C28H36S2 (P-1, No. 2) was studied in ML-r2SCAN+rVV10, where its bulk modulus equals 11 GPa.